Surrogate-model predictions

The beryllium-fluorine pair (Beᵢ–Fᵢ) in wurtzite GaN was studied in ML-HSE, where its binding energy Eb (positive if bound) for neutral defects equals 4.14 eV.
Within surrogate HSE, the calcium-nitrogen pair (Ca_Hf–Nᵢ) in m-HfO₂ is found to have a binding energy Eb (positive if bound) for (Ca_Hf-Nᵢ)¹⁺ formed from Ca_Hf²⁻ + Nᵢ³⁺ of 2.37 eV.
The hydrogen-sodium pair (Hᵢ–Naᵢ) in quartz (O₂Si) in No. 154 was studied in estimated HSE, where its binding energy Eb (positive if bound) for Fermi energy at the valence band edge equals -1.13 eV.
Within surrogate HSE, a defect pair of an interstitial oxygen atom and an interstitial vanadium atom in wurtzite AlN in No. 186 is found to have a binding energy Eb (positive if bound) for (Oᵢ-vanadiumᵢ)¹⁺ formed from Oᵢ⁰ + vanadiumᵢ¹⁺ of 2.29 eV.
C on Al's site next to Zn on Al's site in θ-Al2O3 in C2/m was studied in ML-estimated HSE, where its binding energy Eb (positive if bound) for neutral defects equals 4.5 eV.
The silicon-tungsten pair (Si_Ga–W_Ga) in β-Ga₂O₃ was studied in surrogate HSE, where its binding energy Eb (positive if bound) for (Si_Ga-W_Ga)⁴⁺ formed from Si_Ga¹⁺ + W_Ga³⁺ equals -0.83 eV.